MgGaF5 in C2221, F vacancy by ML-DFT-HSE06 (remark: further charges may be stable) -> transition level above valence band (+1/0) 6.39 eV
orthorhombic antiperovskite Ba3GeO, vacancy on the germanium sublattice (V_Ge) by ML-r2SCAN+rVV10 with HSE06 band edges (remark: further charges may be stable) -> transition level above valence band (+1/0) 0.56 eV
Ba2LuVO6 in Fm-3m, lutetium antisite on the barium site (Lu_Ba) by ML-DFT-HSE06 (remark: further charges may be stable) -> transition level above valence band (+1/0) 2.34 eV
RbSbO3 in P-31c, calcium-for-rubidium substitution (Ca_Rb) by ML-DFT-HSE06 (remark: further charges may be stable) -> transition level above valence band (+1/0) 4.16 eV
InAlN2 in I-42d, interstitial H by ML-DFT-HSE06 (remark: further charges may be stable) -> transition level above valence band (+1/0) 2.56 eV
Mg3ZnTe4 in P-43m, lithium-for-zinc substitution (Li_Zn) by ML-r2SCAN+rVV10 with HSE06 band edges (remark: further charges may be stable) -> transition level above valence band (+1/0) 0.26 eV
AuHg2AlS4 in I-42m, calcium-for-gold substitution (Ca_Au) by ML-DFT-HSE06 (remark: further charges may be stable) -> transition level above valence band (+1/0) 1.04 eV
KFeCu2O4 in P1, N on O's site by ML-r2SCAN with HSE06 band edges (remark: further charges may be stable) -> transition level above valence band (+1/0) 0.40 eV
MgCrVS4 in Imma, vanadium antisite on the magnesium site by ML-r2SCAN+rVV10 with HSE06 band edges (remark: further charges may be stable) -> transition level above valence band (+1/0) 1.11 eV
Pm6Lu4S5O10 in P21, O vacancy by ML-r2SCAN with HSE06 band edges (remark: further charges may be stable; 4f levels left out) -> transition level above valence band (+1/0) 2.68 eV
GeSi5As4 in C2/m, interstitial Si by ML-DFT-HSE06 (remark: further charges may be stable) -> transition level above valence band (+1/0) 0.60 eV
calcium metavanadate in C2/m, vanadium antisite on the calcium site by ML-r2SCAN with HSE06 band edges (remark: further charges may be stable) -> transition level above valence band (+1/0) 3.26 eV